Estimated by a model fitted to DFT

With surrogate HSE, we obtain for the (Ca_Hf + Mn_Hf) complex in hafnium oxide HfO2 in Pca2_1, no. 29 a binding energy (positive if they attract) (Ca_Hf(-2) + Mn_Hf(-3) → Ca_Hf–Mn_Hf(-5)) of -0.84 eV.
Calculations on the (N_C + Se_C) complex in 4H-SiC in P6_3mc, no. 186 with ML-estimated HSE yield a binding energy (positive if they attract) (between neutral defects) of 0.42 eV.